Learned estimates of DFT results for materials that may not exist.

We ran ML-r2SCAN+rVV10 on monoclinic C10H13ClP4O3 (No. 11) and found that its electron effective mass m* is 5 m_e.
We ran ML-r2SCAN on Sr3Sc2TeO9 (P63mc) and found that its electron effective mass m* is 0.9 m_e.
We ran ML-r2SCAN on CsKCeF6 (P-31c) and found that its electron effective mass m* is 48 m_e.
We ran ML-r2SCAN+rVV10 on tetragonal B10H12N2O5F2 (No. 81) and found that its electron effective mass m* is 1.4 m_e.
We ran ML-r2SCAN+U on monoclinic Ce2OCl3 (No. 12) and found that its electron effective mass m* is 14 m_e.
When orthorhombic C8H20N2O2Ir (No. 41) is calculated with ML-r2SCAN+rVV10, the electron effective mass m* is 11 m_e.
We ran ML-r2SCAN+U+rVV10 on trigonal PbMn2Cl6 (No. 162) and found that its electron effective mass m* is 1.7 m_e.
When monoclinic Tl3In3SiS8 (No. 9) is calculated with ML-r2SCAN+rVV10, the electron effective mass m* is 0.8 m_e.
We ran ML-r2SCAN on triclinic Hf4Nb2Co3Bi6Rh3 (No. 2) and found that its electron effective mass m* is 1.3 m_e.
When AgBiMnCl6 (P-31c) is calculated with ML-r2SCAN+U+rVV10, the electron effective mass m* is 1.0 m_e.
When monoclinic Li5BrO6 (No. 12) is calculated with ML-r2SCAN, the electron effective mass m* is 0.8 m_e.
When triclinic SrPb2NdGaTi3O12 (No. 1) is calculated with ML-r2SCAN, the electron effective mass m* is 1.2 m_e.
When C20H22N2O10 (P-1) is calculated with ML-r2SCAN+rVV10, the electron effective mass m* is 7 m_e.
When rhombohedral LaFeH6 (No. 166) is calculated with ML-r2SCAN, the electron effective mass m* is 2.1 m_e.
When orthorhombic C16H14P2OTe (No. 33) is calculated with ML-r2SCAN+rVV10, the electron effective mass m* is 5 m_e.
When monoclinic selenium tetrabromide (No. 12) is calculated with ML-r2SCAN+rVV10, the electron effective mass m* is 0.8 m_e.
When triclinic N12H12O7 (No. 2) is calculated with ML-r2SCAN+rVV10, the electron effective mass m* is 13 m_e.
When orthorhombic TcP3 (No. 62) is calculated with ML-r2SCAN, without spin-orbit coupling, over all directions, the electron effective mass m* is 0.9 m_e.
We ran ML-r2SCAN+U on monoclinic Rb2NaUBr6 (No. 14) and found that its electron effective mass m* is 4 m_e.
When RbClBr (I4/mmm) (carriers: electrons) is calculated with ML-HSE06 with spin-orbit coupling where it matters, over all directions, the electron effective mass m* is 1.4 m_e.
When rhombohedral Rb2KSc3F12 (No. 166) is calculated with ML-r2SCAN, the electron effective mass m* is 6 m_e.
We ran ML-r2SCAN on NASICON-type sodium zirconium arsenate and found that its electron effective mass m* is 3 m_e.
When trigonal HgGaPaCl6 (No. 163) is calculated with ML-r2SCAN+rVV10, the electron effective mass m* is 33 m_e.
We ran ML-r2SCAN+rVV10 on C38H30Nb2O2 (P-1) and found that its electron effective mass m* is 8 m_e.
We ran ML-r2SCAN+rVV10 on Tl2Mg2USe6 (R-3) and found that its electron effective mass m* is 8 m_e.
When triclinic BaCa3La2Sb2O12 (No. 1) is calculated with ML-r2SCAN, the electron effective mass m* is 0.6 m_e.
When monoclinic ZnPS (No. 14) is calculated with ML-HSE06+SOC, the electron effective mass m* is 0.6 m_e.
We ran ML-r2SCAN+U on monoclinic Dy15Cr2B6Mo6RuO48 (No. 10) and found that its electron effective mass m* is 7 m_e.
We ran ML-r2SCAN+U on monoclinic Cs4K2Te2O5 (No. 12) and found that its electron effective mass m* is 1.7 m_e.
We ran ML-r2SCAN+rVV10 on triclinic RbCu2ScCl8 (No. 2) and found that its electron effective mass m* is 15 m_e.
When triclinic Ca3Al2GaAg3O12 (No. 1) is calculated with ML-r2SCAN+U, the electron effective mass m* is 1.9 m_e.
When trigonal TlCaVCl6 (No. 149) is calculated with ML-r2SCAN+U, the electron effective mass m* is 6 m_e.